Estimated by a model fitted to DFT

film of chalcopyrite magnesium germanium phosphide (001) on cubic germanium telluride (100) by surrogate r²SCAN+rVV10 => W_sep 0.82 J/m2